Calculated results with some random noise added

compound  space group  system  functional  remark  result
α-GaN  -  nearest-neighbor pair of Ca on the Ga site and a B_Ga substitution  approximate HSE06  -  reaction energy gain for B_Ga(0) + Ca_Ga(-1) → B_Ga–Ca_Ga(-1) 0.8 eV
4H-SiC  P63mc  complex of substitutional Be on the Si sublattice and an O_i interstitial  approximate HSE06  Be_Si–O_i can rearrange into a lower defect  transition level above valence band (0/-1) 1.61 eV
monoclinic HfO2  P21/c  Ca on Hf's site next to interstitial Li  approximate HSE06  some electrons of Li_i(-1) may be the host's own  complex binding energy with E_F at the conduction band's bottom -0.01 eV
corundum (Al2O3)  -  substitutional Ge on the Al sublattice paired with an Y_Al substitution  approximate HSE06  -  equilibrium binding energy at the valence band's top -0.18 eV
alpha-quartz SiO2  P3221  1NN complex of Mg substituting for Si with Mg on the Si sublattice  approximate HSE06  Mg_Si–Mg_Si can rearrange into a lower defect; the host may rearrange around Mg_Si(0)  association energy for Mg_Si(0) + Mg_Si(0) → Mg_Si–Mg_Si(0) 4.02 eV